## YV<sub>3</sub>O<sub>9</sub> in P2<sub>1</sub>/m, native vanadium interstitial
ML-hybrid DFT (HSE06) results
remark: further charges may be stable
transition level above valence band (+1/0): 3.0 eV